ML-HSE06, on the structure from r2SCAN+U gives C14H14N4O4 (space group P-1, no. 2) an ε∞ (HSE06) of 2.98.